These calculated values have been blurred a little, so none is exact

Compound; Space group; Case; Functional; Remark; Result
w-AlN; -; C at a site normally held by N immediately neighbouring substitutional Be on the Al site; approximate HSE06; -; reaction energy gain for Be_Al(0) + C_N(0) → Be_Al–C_N(0) 1.78 eV
α-Al2O3; R-3c; complex of a vacancy on the Al sublattice and a single Ge atom replacing Al at nearest-neighbour separation; approximate HSE06; "Ge_Al–v_Al can rearrange into a lower defect; v_Al can rearrange into a lower defect"; charge-neutral pair binding energy 5.21 eV
baddeleyite-type HfO2; -; Si on Hf's site next to Zr on Hf's site; approximate HSE06; -; neutral-state association energy -0.03 eV
TiO2; -; interstitially diffusing Ru in the +4 charge state, anatase, unpaired electrons: 2; approximate r2SCAN; -; migration energy (in all three dimensions) 1.34 eV
β-Ga2O3; -; Li-on-Ga substitution and the H_i defect side by side; approximate HSE06; -; E_C − ε(+1/0) 2.96 eV
wurtzite ZnO; -; nearest-neighbour pair of N at a site normally held by O and the Al-on-Zn substitution; approximate HSE06; -; binding energy (positive if they attract) (between neutral defects) 2.46 eV
quartz (SiO2); P3221; C-on-Si substitution adjacent to the Cu interstitial; approximate HSE06; C_Si–Cu_i can rearrange into a lower defect; neutral binding energy 1.26 eV
4H-SiC; P63mc; nearest-neighbor pair of Ga in place of one Si atom and B at a Si site; approximate HSE06; -; binding energy (positive if they attract) (B_Si(-1) + Ga_Si(-1) → B_Si–Ga_Si(-2)) -0.39 eV
monoclinic ZrO2; -; V_O vacancy next to a H_i interstitial; approximate HSE06; -; binding energy with the Fermi level at the host's own trapped hole's level -0.88 eV
zinc-blende GaAs; F-43m; nearest-neighbor pair of Mg on the Ga site and C replacing an As atom; approximate HSE06; -; binding energy (positive if they attract) (between neutral defects) 0.17 eV
zircon-type ZrSiO4; -; V_O-H_i complex; approximate HSE06; the atom fills the vacancy; equilibrium binding energy at mid-gap 1.76 eV
zinc-blende CdTe; -; Ga occupying one Cd site immediately neighbouring Ga occupying one Cd site; approximate HSE06; -; ε(+2/0) above the valence band maximum 0.79 eV
α-quartz GeO2; P3121; nearest-neighbour configuration of an empty O lattice site and the V_O defect; approximate HSE06; -; transition level above valence band (0/-1) 5.52 eV
germanium; -; first-neighbour pair formed by N at a site normally held by Ge and the H_i defect; approximate HSE06; at or just beyond a band edge in HSE06; transition level above valence band (+1/0) 0.07 eV
ZnSe; F-43m; interstitial Cl with charge +1, zinc-blende; approximate r2SCAN; -; migration barrier (in all three dimensions) 0.85 eV
silicon; -; Pt_Si-Te_Si complex; approximate HSE06; at or just beyond a band edge in HSE06; charge transition level (0/-1) below the conduction band minimum 0.77 eV
wurtzite BeO; P63mc; B_Be-V_Be complex; approximate HSE06; -; energy released by the reaction B_Be(+1) + v_Be(0) → B_Be–v_Be(+1) 0.6 eV
bixbyite In2O3; -; nearest-neighbour pair of a single Hf atom replacing In and Mo occupying one In site; approximate HSE06; -; E_B (neutral) -0.39 eV
LaAlO3; R-3c; P migration by the interstitial mechanism, rhombohedral, charge +5; approximate r2SCAN; r2SCAN's barrier changed by +0.54 eV from the smaller supercell to the larger, so it may not be converged in the cell's size; migration barrier (in all three dimensions) 1.37 eV
Hf0.5Zr0.5O2 in hafnia's polar orthorhombic form, with Hf and Zr in alternate (001) planes; -; complex of a C_O substitution and scandium replacing a hafnium atom; approximate HSE06; -; binding energy of the +1 complex 0.59 eV
wurtzite GaN; -; C replacing a N atom paired with a Mg atom occupying a Ga site; approximate HSE06; -; +4/+2 charge-state transition energy above the VBM 0.45 eV
h-BN; -; C on B's site next to C on B's site; approximate HSE06; -; Fermi-level-dependent binding energy at the valence band's top -1.23 eV
zinc-blende GaP; -; diffusing Cl interstitials, q = +1; approximate r2SCAN; -; migration enthalpy (in all three dimensions) 1.09 eV
hafnon, HfSiO4; -; one N atom in place of a host O atom next to H at an interstitial site; approximate HSE06; N_O–H_i(-2) is lower with its parts further apart; (0/-2) level measured from the valence band maximum 6.19 eV